# Learned estimates of DFT results

Task: estimate the ML-r²SCAN+rVV10 with HSE06 band edges result for C2/m MgV₂O₆(001)/F4̄3m GaAs(100).
Answer: valence band offset (MgV₂O₆ relative to GaAs) -3.42 eV

Q: What does ML-r2SCAN give for the dilute limit of Al doping in Ir in Fm3̄m, No. 225?
A: The enthalpy of dissolution of the solute from its elemental form is -1.69 eV.

Task: estimate the ML-r2SCAN result for a-SiYAlOxNy (Si:Y:Al = 50:35:15, O:N = 60:40) (remark: a learned potential made the glass).
Answer: formation energy -2.48 eV per atom

Q: What does ML-r²SCAN+U give for NiO₄W in Cc, No. 9?
A: The shear modulus is 71 GPa.

Q: What does ML-r2SCAN give for amorphous Y33Si29Ta29Al9 oxide (remark: a learned potential made the glass)?
A: The formation energy is -3.24 eV per atom.

Q: What does ML-r²SCAN+U give for the Ba₂MnO₆Sn (1 1 1) surface in P2₁/c, No. 14?
A: The E_vac − E_VBM is 5.73 eV.

Q: What does ML-r2SCAN give for BiCaNi₂ in Fm3̄m, No. 225?
A: The electrical resistivity at 300 K is 57 μΩ-cm.

Task: estimate the ML-r2SCAN result for CrGaTi₆ in Amm2, No. 38.
Answer: E_f -0.09 eV per atom

Task: estimate the ML-r²SCAN with HSE06 band edges result for MoIr deposited on BP(001) (remark: this method failed a lab check).
Answer: electron Schottky barrier 1.24 eV

Q: What does ML-r²SCAN with HSE06's shift give for amorphous Si14As12Sb34Te40 (remark: a learned potential made the glass; this method failed a lab check)?
A: The estimated optical band gap (Tauc) is 0.61 eV.

Task: estimate the ML-r2SCAN result for the SbVZr₂ (0 1 0) surface in Cmcm, No. 63.
Answer: electron work function 3.98 eV

Task: estimate the ML-r²SCAN with HSE06 band edges result for ErGa₂ deposited on F-terminated diamond(110) (remark: this method failed a lab check; 4f levels left out).
Answer: electron Schottky barrier 0.64 eV

Task: estimate the ML model of the study of adsorption in HSE06+D4 (starting from r²SCAN's structures) result for the (100) surface of Sm3TaNb2O12 in P21.
Answer: adsorption energy E_ads of OH calculated using HSE06 with the D4 dispersion correction 1.75 eV

Task: estimate the ML-HSE06 + SOC result for the interface of In₀.₉₃₇₅Ga₀.₀₆₂₅As₀.₅P₀.₅ with MgS₁₋ₓTeₓ (x = 0.4375), coherently strained to (001)-oriented MgSe (remark: this method failed a lab check).
Answer: valence band offset (In₀.₉₃₇₅Ga₀.₀₆₂₅As₀.₅P₀.₅ relative to MgS₀.₅₆₂₅Te₀.₄₃₇₅) 0.73 eV

Q: What does ML-r2SCAN give for the Cr₂Zr (1 0 0) surface in I4₁/amd, No. 141?
A: The E_surf is 1.97 J/m2.

Task: estimate the ML-DD-RSH-CAM result for a Sn atom occupying an In lattice site in spinel In₂MgS₄ (remark: further charges may be stable).
Answer: trap level E_t − E_v (+/0) 2.45 eV

Task: estimate the ML-r2SCAN result for a crystalline PtW gate on a-Al₂O₃ (remark: a learned potential made the glass).
Answer: unrelaxed interfacial separation energy per unit area 2.37 J/m2

Q: What does ML-r²SCAN+rVV10 give for ClI₂Tl₃ in C2/c, No. 15?
A: The average electron effective mass is 0.39 m₀.

Task: estimate the ML-HSE06 + SOC result for the interface of InₓGa₁₋ₓAs (x = 0.25) with InₓAl₁₋ₓP (x = 0.25), coherently strained to (001)-oriented In₀.₂₅Ga₀.₇₅As (remark: this method failed a lab check).
Answer: valence band offset (In₀.₂₅Ga₀.₇₅As relative to In₀.₂₅Al₀.₇₅P) 0.71 eV

Q: What does ML-r²SCAN+rVV10 give for GaSb₂Sc in P4̄m2, No. 115?
A: The average linear thermal expansion coefficient at 300 K is 6.1 ×10⁻⁶ K⁻¹.

Q: What does ML-r2SCAN give for a-Lu₀.₄₄Zr₀.₂₈Hf₀.₂In₀.₀₈O₁.₇₄ (remark: a learned potential made the glass)?
A: The static relative permittivity is 18.5.

Task: estimate the ML-r2SCAN result for Au₂Hf₂InSb in I4̄2d, No. 122.
Answer: effective mass of a hole (m*_h) 0.78 m₀

Task: estimate the ML-HSE06 result for the (110) surface of ThTa2O7 in Imma (from the bulk band edges).
Answer: E_vac − E_VBM 7.86 eV

Task: estimate the ML-r²SCAN+rVV10 with HSE06 band edges result for Cmc2₁ Rb₂S₃(010)/F4̄3m InAs(110).
Answer: valence band offset (Rb₂S₃ relative to InAs) -0.68 eV

Q: What does ML-r²SCAN+rVV10 give for LaMg2MnP3 in P63/mmc?
A: The effective mass of a hole (m*_h) is 1.03 m₀.

Task: estimate the ML model of the study of a defect (r²SCAN, against HSE06's band edges) result for H at an interstitial site in BaO₄Sc₂ in C2/c, No. 15 (remark: further charges may be stable).
Answer: defect formation energy for a midgap Fermi level, minimized over the allowed atomic chemical potentials 0.78 eV

Task: estimate the ML-r2SCAN result for SrHf4N6 in C2/m.
Answer: effective mass of a hole (m*_h) 0.97 m₀

Task: estimate the ML-r2SCAN result for Y3NiGaS7 in P63.
Answer: average electron effective mass 6.0 m₀

Task: estimate the ML-r2SCAN result for a crystalline Hf₃Mg gate on a-Al₂O₃ (remark: a learned potential made the glass).
Answer: unrelaxed interfacial separation energy per unit area 3.66 J/m2

Task: estimate the ML-HSE06 result for a Nb vacancy in C₆H₄KNbO₃ in R3̄m, No. 166 (remark: further charges may be stable).
Answer: trap level E_t − E_v (0/-) 2.02 eV

Task: estimate the ML-r²SCAN with HSE06 band edges result for a vanadium atom occupying an Al lattice site in AlAs in P6₃mc, No. 186 (in the growth that favours it most) (remark: further charges may be stable).
Answer: formation energy with the Fermi level at midgap 1.27 eV

Task: estimate the ML-r2SCAN result for the Cl₄GaK (0 1 0) surface in P2₁/c, No. 14 (from the bulk band edges).
Answer: E_vac − E_VBM 8.06 eV